cubic LiMg6InS8 (Fm-3m) by ML-r2SCAN+rVV10 => hole effective mass 1.2 m₀
orthorhombic Ba3CaSn4Pb4O16 (Imma) by ML-r2SCAN+U => hole effective mass 1.5 m₀